cubic Nb1 Ni1 P2 Sr1 (F-43m) by ML-r²SCAN -> ε″ (interband, 1.25 eV) 10.8
rhombohedral Ag3 Hf1 Si3 Te9 (R3m) by ML-r²SCAN -> density 5.78 g/cm3
trigonal C2 Sb3 Sr9 (P-3m1) by ML-r2SCAN+rVV10 -> ε″ (interband, 3 eV) 10.0
triclinic NiH4C6O3 (P-1) by ML-r2SCAN+rVV10 shifted to the HSE06 gap -> direct optical absorption onset E_onset at 1 μm⁻¹ 3.76 eV